README: all listed values are machine-learned estimates of what the stated method would give and should not be cited as calculations or measurements. Some random noise has been added.

For a system consisting of a pair of adjacent defects in SiGe, ordered as zinc blende (the real alloy is random) comprising Ca occupying one Ge site and Ga substituting for Si, the surrogate HSE06 binding energy (cost of moving the two defects far apart, all species neutral) is 0.8 eV.
In surrogate HSE06, the total association energy (energy released when the vacancy and all dopants come together, all species neutral) associated with a vacancy decorated with one Al and three Si on adjacent substitutional sites in Ge (Fd-3m) is 1.08 eV.
In surrogate r2SCAN, the interfacial work of separation (both surfaces relaxed, impurity retained by the one that binds it more strongly) associated with the Ru(0001)/V-ended aluminium diboride-type VB2(0001) stack with N at 0.56 monolayer coverage between the layers (remark: not checked against measurements) is 3.3 J/m2.
We consider the Cr interstitial at the interface of Si(001) with an overlayer of RhGe (remark: an idealized interface), for which the surrogate r2SCAN segregation energy (minimum dopant energy over interface sites minus its energy within the semiconductor) is -1.8 eV.
The surrogate r2SCAN work of separation (relaxed, with the impurity staying on whichever surface gives the lower energy) for anti-CdI2-type Nb2C(01-11) covered first with a sheet density of 2.8e14 N atoms per cm² and then with Cu(111) (remark: not checked against measurements) is 1.6 J/m².
For Pt(111) deposited over H at 4.9 atoms per nm² on InTaO4(-111) (wolframite structure) (remark: not checked against measurements), we find the surrogate r2SCAN work of separation (relaxed, with the impurity staying on whichever surface gives the lower energy) to be about 0.6 J/m2.
